formula, method, remark, "effective gate work function φm,eff [eV]"
crystalline Zr3WN4 on amorphous SiO2, ML-DFT-r2SCAN, a learned potential made the glass; this method failed a lab check, 4.26
"largely disordered MoTl on an Al₂O₃ substrate, with 4.5 O/nm² at the interface", ML-DFT-r2SCAN, a learned potential made the glass; this method failed a lab check, 4.68
NiLa on a ZrO₂ substrate, ML-DFT-r2SCAN, a learned potential made the glass; this method failed a lab check, 3.57
Lu₃W on a SiO₂ substrate, ML-DFT-r2SCAN, a learned potential made the glass; this method failed a lab check, 3.28
CoZr on a SiO₂ substrate, ML-DFT-r2SCAN, a learned potential made the glass; this method failed a lab check, 3.48
crystalline WZrC₂ on a HfO₂ substrate, ML-DFT-r2SCAN, a learned potential made the glass; this method failed a lab check, 4.00
crystalline Nb3Ti on amorphous HfSiO4, ML-DFT-r2SCAN, a learned potential made the glass; this method failed a lab check, 4.03
BaZn on a SiO₂ substrate, ML-DFT-r2SCAN, a learned potential made the glass; this method failed a lab check, 2.83
WRu on amorphous HfSiO4, ML-DFT-r2SCAN, a learned potential made the glass; this method failed a lab check, 4.40
"largely disordered CrMg on a ZrO₂ substrate, with 2 O/nm² at the interface", ML-DFT-r2SCAN, a learned potential made the glass; this method failed a lab check, 3.50
TiRu on an Al₂O₃ substrate, ML-DFT-r2SCAN, a learned potential made the glass; this method failed a lab check, 3.92
Zr₃Cu on a SiO₂ substrate, ML-DFT-r2SCAN, a learned potential made the glass; this method failed a lab check, 3.72
crystalline NbW on amorphous HfSiO4, ML-DFT-r2SCAN, a learned potential made the glass; this method failed a lab check, 4.19
crystalline IrW on a ZrO₂ substrate, ML-DFT-r2SCAN, a learned potential made the glass; this method failed a lab check, 4.37
crystalline MoTa on a HfO₂ substrate, ML-DFT-r2SCAN, a learned potential made the glass; this method failed a lab check, 3.89
Be3Hf on amorphous Al2O3, ML-DFT-r2SCAN, a learned potential made the glass; this method failed a lab check, 3.72
BeNb on an Al₂O₃ substrate, ML-DFT-r2SCAN, a learned potential made the glass; this method failed a lab check, 3.81
Ca₃W on a SiO₂ substrate, ML-DFT-r2SCAN, a learned potential made the glass; this method failed a lab check, 3.00
largely disordered Y3Ir on amorphous ZrO2, ML-DFT-r2SCAN, a learned potential made the glass; this method failed a lab check, 3.51
crystalline Zr₃MoN₄ on a HfSiO₄ substrate, ML-DFT-r2SCAN, a learned potential made the glass; this method failed a lab check, 3.74
crystalline NbTa on a HfO₂ substrate, ML-DFT-r2SCAN, a learned potential made the glass; this method failed a lab check, 3.76
"Sb₃Ru on a ZrO₂ substrate, with 4.5 O/nm² at the interface", ML-DFT-r2SCAN, a learned potential made the glass; this method failed a lab check, 4.98
crystalline IrTa on a HfO₂ substrate, ML-DFT-r2SCAN, a learned potential made the glass; this method failed a lab check, 4.16
Ag₃Co on a HfSiO₄ substrate, ML-DFT-r2SCAN, a learned potential made the glass; this method failed a lab check, 4.25
"TiW on a ZrO₂ substrate, with 7 O/nm² at the interface", ML-DFT-r2SCAN, a learned potential made the glass; this method failed a lab check, 3.86
Ni₃Os on a HfO₂ substrate, ML-DFT-r2SCAN, a learned potential made the glass; this method failed a lab check, 4.30
crystalline W₃Ta on an Al₂O₃ substrate, ML-DFT-r2SCAN, a learned potential made the glass; this method failed a lab check, 4.24
Ru on a HfSiO₄ substrate, ML-DFT-r2SCAN, a learned potential made the glass; this method failed a lab check, 4.62
"Bi₃Hf on a ZrO₂ substrate, with 7 O/nm² at the interface", ML-DFT-r2SCAN, a learned potential made the glass; this method failed a lab check, 4.30
PdGa on a SiO₂ substrate, ML-DFT-r2SCAN, a learned potential made the glass; this method failed a lab check, 4.32
FeNi on a HfSiO₄ substrate, ML-DFT-r2SCAN, a learned potential made the glass; this method failed a lab check, 4.48
crystalline Hf₃AlC₄ on a ZrO₂ substrate, ML-DFT-r2SCAN, a learned potential made the glass; this method failed a lab check, 3.69